None of the values below was calculated or measured; each is a machine-learned estimate of what the named method would yield. Some random noise has been added.

Based on ML-r2SCAN, the relaxed work of separation (cost per unit area of detaching the film, with the impurity on the more favourable face) for Ir(111) on Ru-ended RuSi(111) (caesium chloride structure) with 4.6e14 Mn atoms per square centimetre where the two meet (remark: not checked against measurements) is estimated at 3.84 J/m².
For a system consisting of anti-rutile-type Ti2N(111) covered first with Mg at a coverage of 0.50 ML and then with Ta(110) (remark: this method has passed no lab check, and failed one on pairs that react), the ML-r2SCAN+rVV10 work of separation is 1.8 J/m2.
Going by ML-r2SCAN+rVV10, the relaxed film-substrate work of separation for quartz-type SiO2(0001) coated with TiN(001), with an amount of H equivalent to 0.33 ML at the boundary (remark: this method failed a lab check: a work of adhesion's change between two substrates) should be 0.27 J/m2.
For Au(001) on lithium niobate-type LiTaO3(10-10) with 5.0e14 atoms/cm² of Cr trapped beneath the film (remark: this method failed a lab check: a work of adhesion's change between two substrates), the ML-r2SCAN+rVV10 relaxed adhesion energy (work per area to split the interface, minimized over which surface keeps the impurity) is about 1.2 J/m2.
For the Cu(111)/rutile-type MgF2(100) boundary decorated with B impurities at 9.5e14 cm⁻² (remark: not checked against measurements), the ML-r2SCAN work of adhesion (energy per area to part the interface into relaxed surfaces, leaving the impurity where the energy is lower) is 0.1 J/m2.
We consider Pt3Sn(111) on O-ended delafossite-type PdCoO2(0001) with Mn at an areal density of 5.6 nm^-2 between them (remark: this method has passed no lab check, and failed one on pairs that react), for which the ML-r2SCAN+rVV10 interfacial work of separation is 2.3 J/m².
When Fe(110) on Zr-ended ZrB2(0001) (aluminium diboride structure) with 3.8 Si atoms per square nanometre between them (remark: this method has passed no lab check, and failed one on pairs that react) is treated with ML-r2SCAN+rVV10, the work of separation after relaxation is 4.4 J/m².
Property: interfacial work of separation; system: Ag(001) deposited over 12.2 atoms/nm² of Cl on BaF2(111) (fluorite structure) (remark: this method failed a lab check: a work of adhesion's change between two substrates); ML-r2SCAN+rVV10 value: about 0.31 J/m².
At the ML-r2SCAN level, the work of adhesion (energy per area to part the interface into relaxed surfaces, leaving the impurity where the energy is lower) for Sr(001) on rock salt-type TiC(001) with a sheet density of 3.6e14 C atoms per cm² between them (remark: not checked against measurements) is about 1.5 J/m².
The value we adopt for the ML-r2SCAN work of separation after relaxation of an overlayer of Ta(110) on BeO(11-20) (wurtzite structure) with 9.0 atoms of P per square nanometre at the buried interface (remark: not checked against measurements) is 0.0 J/m2.
